Machine-learning estimates, not calculations

Calculations on fcc Pd(111)/rhombohedral Fe2O3(0001) with ML-estimated r2SCAN+rVV10 (remark: this method failed a lab check: work of separation) yield an interfacial work of separation of 2.08 J m⁻².

With ML-estimated r2SCAN+rVV10, we obtain for monoclinic Cu2SiS3(010)/orthorhombic Ca2Si(011) an interfacial work of separation of 1.5 J m⁻².

With ML-estimated r2SCAN+rVV10, we obtain for I4/mmm Ca4As2O(001) on F-43m ScAuSn(100) an interfacial work of separation of 1.54 J m⁻².

With ML-estimated r2SCAN+rVV10, we obtain for oP10-CrB4(001)/NaTl-type LiGa(110) an interfacial work of separation of 2.26 J m⁻².